SrHfO3/KTaO3 on La0.5Y0.5Sc0.5Lu0.5O3(001) / an ML model of a dielectric-dependent hybrid + SOC (remark: this method failed a lab check) / conduction band discontinuity ΔEc (positive if higher in KTaO3) -2.39 eV